Estimated by a model fitted to DFT

ML-predicted r2SCAN+rVV10 gives a cubic Cu3NbS4(100)/tetragonal CuBSe2(101) junction a work of separation of 0.78 J/m².

ML-predicted r2SCAN+rVV10 gives a hexagonal NiAs(10-10)/hexagonal MgB2(10-11) junction a work of separation of 1.8 J/m².

ML-predicted r2SCAN+rVV10 predicts that P6/mmm NdGa2(10-11) on I41/amd Sn(100) has a work of separation of 1.63 J/m².

ML-predicted r2SCAN+rVV10 gives P21/c MoO2(010) on Pm-3m Ni3Ge(110) a work of separation of 2.17 J/m².

ML-predicted r2SCAN+rVV10 predicts that a rhombohedral RbPrSe2(10-11)/hexagonal SrCuAs(10-10) junction has a work of separation of 0.6 J/m².

ML-predicted r2SCAN+rVV10 predicts that a tetragonal Pt2Si(100)/tetragonal Cu2HgSiTe4(001) junction (remark: this method failed a lab check: work of separation) has a work of separation of 1.16 J/m².

ML-predicted r2SCAN+rVV10 gives a rhombohedral Bi2GeTe4(0001)/monoclinic ZrSe3(001) junction a work of separation of 0.29 J/m².

ML-predicted r2SCAN+rVV10 predicts that a B2 PrCd(111)/trigonal HfS2(0001) junction (remark: this method failed a lab check: work of separation) has a work of separation of 1.4 J/m².

ML-predicted r2SCAN+rVV10 gives a hexagonal LaGa2(0001)/hexagonal Si3N4(0001) junction (remark: this method failed a lab check: work of separation) a work of separation of 3.33 J/m².

ML-predicted r2SCAN+rVV10 gives a face-centered cubic Au(110)/rhombohedral SrCN2(01-12) junction (remark: this method failed a lab check: work of separation) a work of separation of 0.9 J/m².

ML-predicted r2SCAN+rVV10 predicts that a cubic PbS(110)/tetragonal NdOBr(001) junction has a work of separation of 0.32 J/m².

ML-predicted r2SCAN+rVV10 predicts that Fm-3m NaCl(100) on I4/mmm RbAgO(110) has a work of separation of 0.29 J/m².

ML-predicted r2SCAN+rVV10 predicts that Pmmn RuB2(001) on P63/mmc Co(10-10) has a work of separation of 3.07 J/m².

ML-predicted r2SCAN+rVV10 predicts that a tetragonal YSi2(001)/rhombohedral Ba2NF(10-14) junction (remark: this method failed a lab check: work of separation) has a work of separation of 1.63 J/m².

ML-predicted r2SCAN+rVV10 gives a MgCu2-type ZrW2(110)/tetragonal Pd4S(100) junction a work of separation of 4.92 J/m².

ML-predicted r2SCAN+rVV10 predicts that a trigonal Ti6O(0001)/orthorhombic Sr2Sn(001) junction (remark: this method failed a lab check: work of separation) has a work of separation of 1.77 J/m².

ML-predicted r2SCAN+rVV10 gives a chalcopyrite MgGeP2(110)/cubic Mg2Si(110) junction a work of separation of 1.33 J/m².

ML-predicted r2SCAN+rVV10 gives Rh(111)/ZrC(001) (remark: this method has passed no lab check, and failed one on pairs that react) a work of separation of 3.66 J/m².

ML-predicted r2SCAN+rVV10 predicts that Ti(0001)/rock salt-structured TaN(001) (remark: this method has passed no lab check, and failed one on pairs that react) has a work of separation of 3.69 J/m².

ML-predicted r2SCAN+rVV10 gives a hexagonal MoP(10-11)/tetragonal Hf2Ge(101) junction a work of separation of 3.79 J/m².

ML-predicted r2SCAN+rVV10 predicts that a monoclinic ZrTe3(001)/tetragonal W2B(001) junction has a work of separation of 2.45 J/m².

ML-predicted r2SCAN+rVV10 gives a face-centered cubic Pt(100)/orthorhombic Nb3B4(101) junction a work of separation of 5.79 J/m².

ML-predicted r2SCAN+rVV10 predicts that a B2 SmRh(100)/tetragonal AgAlSe2(101) junction (remark: this method failed a lab check: work of separation) has a work of separation of 2.2 J/m².

ML-predicted r2SCAN+rVV10 predicts that a cubic PbSe(100)/monoclinic B4C(010) junction has a work of separation of 2.09 J/m².